Predictions of a model fitted to DFT for possibly hypothetical materials (not calculations).

We ran ML-r²SCAN+rVV10 with HSE06 band edges on a Fe atom occupying a Mg lattice site in Mg3ZnSe4 in P-43m, #215 (under the most favorable growth conditions for the defect) (remark: further charges may be stable) and found that its formation energy with Fermi level at valence band top (charge +1) is -0.93 eV.

When a vacancy on the Bi sublattice in BiAl3O6 in P2_1/c, #14 (under the most favorable growth conditions for the defect) is calculated with ML-r²SCAN with HSE06 band edges (remark: further charges may be stable), the formation energy with Fermi level at valence band top (charge +1) is 4.35 eV.

We ran ML-r²SCAN+rVV10 with HSE06 band edges on a H atom occupying a Se lattice site in CSeS in P3, #143 (under the most favorable growth conditions for the defect) (remark: further charges may be stable) and found that its formation energy with Fermi level at valence band top (charge +1) is 1.48 eV.

When a N atom occupying a Se lattice site in BiP3Se3S6 in P-1, #2 (under the most favorable growth conditions for the defect) is calculated with ML-r²SCAN+rVV10 with HSE06 band edges (remark: further charges may be stable), the formation energy with Fermi level at valence band top (charge +1) is 1.97 eV.

We ran ML-r²SCAN with HSE06 band edges on a Br atom occupying an O lattice site in MgZn4O5 in P3m1, #156 (under the most favorable growth conditions for the defect) (remark: further charges may be stable) and found that its formation energy with Fermi level at valence band top (charge +1) is -1.36 eV.

We ran ML-r²SCAN with HSE06 band edges on interstitial O in HfSnO4 in P-1 (in the growth that favours it most) (remark: further charges may be stable) and found that its formation energy with Fermi level at valence band top (charge +1) is 1.90 eV.

When a Ru atom occupying a Cu lattice site in CuAl3As2Se2 in P-4m2, #115 (under the most favorable growth conditions for the defect) is calculated with ML-r²SCAN with HSE06 band edges (remark: further charges may be stable), the formation energy with Fermi level at valence band top (charge +1) is 1.55 eV.

When O on Te's site in Al2Te5 in C2/m (in the growth that favours it most) is calculated with ML-r²SCAN+rVV10 with HSE06 band edges (remark: further charges may be stable), the formation energy with Fermi level at valence band top (charge +1) is 1.89 eV.

When La on Hg's site in Mg3HgTe4 in P-43m (in the growth that favours it most) is calculated with ML-r²SCAN+rVV10 with HSE06 band edges (remark: further charges may be stable), the formation energy with Fermi level at valence band top (charge +1) is 0.51 eV.

When a Ge atom occupying a B lattice site in CaSi(BO3)2 in R-3, #148 (under the most favorable growth conditions for the defect) is calculated with ML-r²SCAN with HSE06 band edges (remark: further charges may be stable), the formation energy with Fermi level at valence band top (charge +1) is -2.06 eV.

When a Li atom occupying a Mg lattice site in MgHf2O5 in Cmcm, #63 (under the most favorable growth conditions for the defect) is calculated with ML-r²SCAN with HSE06 band edges (remark: further charges may be stable), the formation energy with Fermi level at valence band top (charge +1) is 1.04 eV.

We ran ML-r²SCAN with HSE06 band edges on Cl on O's site in PdTiTeO6 in P-31c (in the growth that favours it most) (remark: further charges may be stable) and found that its formation energy with Fermi level at valence band top (charge +1) is 0.48 eV.

When interstitial O in KVO3 in P-1 (in the growth that favours it most) is calculated with ML-r²SCAN with HSE06 band edges (remark: further charges may be stable), the formation energy with Fermi level at valence band top (charge +1) is 0.54 eV.

We ran ML-r²SCAN+rVV10 with HSE06 band edges on H at an interstitial site in InAl2Sb3 in Cc, #9 (under the most favorable growth conditions for the defect) (remark: further charges may be stable) and found that its formation energy with Fermi level at valence band top (charge +1) is 1.42 eV.

When a Zn antisite on the Ag site in AgZnGaSe3 in Cm, #8 (under the most favorable growth conditions for the defect) is calculated with ML-r²SCAN+rVV10 with HSE06 band edges (remark: further charges may be stable), the formation energy with Fermi level at valence band top (charge +1) is -0.30 eV.

We ran ML-r²SCAN with HSE06 band edges on Nd on Hg's site in Cu2HgSiTe2S2 in C2 (in the growth that favours it most) (remark: further charges may be stable) and found that its formation energy with Fermi level at valence band top (charge +1) is 1.07 eV.

We ran ML-r²SCAN with HSE06 band edges on an Al atom occupying a Zn lattice site in BaZn2(AsO4)2 in P2_1/c, #14 (under the most favorable growth conditions for the defect) (remark: further charges may be stable) and found that its formation energy with Fermi level at valence band top (charge +1) is -2.73 eV.

We ran ML-r²SCAN with HSE06 band edges on an Y atom occupying a Sr lattice site in Sr(AsF6)F in P-1, #2 (under the most favorable growth conditions for the defect) (remark: further charges may be stable) and found that its formation energy with Fermi level at valence band top (charge +1) is -2.65 eV.

When a Nd atom occupying a Sb lattice site in Cu2SbSnSeS3 in P4mm, #99 (under the most favorable growth conditions for the defect) is calculated with ML-r²SCAN+rVV10 with HSE06 band edges (remark: further charges may be stable), the formation energy with Fermi level at valence band top (charge +1) is 1.11 eV.

We ran ML-r²SCAN with HSE06 band edges on a vacancy on the K sublattice in K4Ni3Si12P8 in Pm-3n, #223 (under the most favorable growth conditions for the defect) (remark: further charges may be stable) and found that its formation energy with Fermi level at valence band top (charge +1) is 1.18 eV.

When a vacancy on the Se sublattice in MgSe in F-43m, #216 (under the most favorable growth conditions for the defect) is calculated with ML-r²SCAN+rVV10 with HSE06 band edges (remark: further charges may be stable), the formation energy with Fermi level at valence band top (charge +1) is 0.01 eV.

We ran ML-r²SCAN+rVV10 with HSE06 band edges on F on Te's site in Hg2BeTe3 in Cmc21 (in the growth that favours it most) (remark: further charges may be stable) and found that its formation energy with Fermi level at valence band top (charge +1) is 1.37 eV.

When H at an interstitial site in K2PdSe2 in Immm, #71 (under the most favorable growth conditions for the defect) is calculated with ML-r²SCAN with HSE06 band edges (remark: further charges may be stable), the formation energy with Fermi level at valence band top (charge +1) is 0.89 eV.

We ran ML-r²SCAN with HSE06 band edges on a Cr atom occupying a Mg lattice site in MgZrO3 in Cmcm, #63 (under the most favorable growth conditions for the defect) (remark: further charges may be stable) and found that its formation energy with Fermi level at valence band top (charge +1) is -2.74 eV.